Compound  Space group  Method  Predicted least direct gap [eV]
magnesium manganese hydride Mg2MnH6  Fm-3m, #225  ML-HSE06  3.07
lithium manganese lead fluoride Li2MnPbF6  P-1, #2  ML-HSE06  4.80
Be3O5Si  P21, #4  ML-r²SCAN  7.13
C3H10BaBrO9As3  P-1, #2  ML-HSE06  5.43